Machine-learning estimates, not calculations

surrogate HSE06 gives the S–Mn complex (S_C–Mn_i) in carbon (Fd-3m) (remark: shallow levels aren't counted) a (3+/2+) thermodynamic transition level above the valence band edge of 0.64 eV.